Surrogate-model predictions for materials that may not exist (not calculations)

With ML-r2SCAN, we obtain for BaC3O3 in C2/m, #12 a bulk modulus of 50.3 GPa.

Calculations on ZrNi5In2 in I4/mmm, #139 with ML-r2SCAN yield a bulk modulus of 154 GPa.

Calculations on Li4MnFeLa4O10 in C2/c, #15 with ML-r2SCAN+U yield a bulk modulus of 118 GPa.

With ML-r2SCAN, we obtain for TaTi2Si4TcGe4Pd4 in P4/mmm, #123 a bulk modulus of 166 GPa.